Estimated by a model fitted to DFT

At the estimated HSE level, Ag on Zr's site next to Fe on Hf's site in HfZrO4 (Pc) (an ordered alloy) (remark: shallow levels aren't counted) shows an E(+2/+1) - E_VBM of 0.35 eV.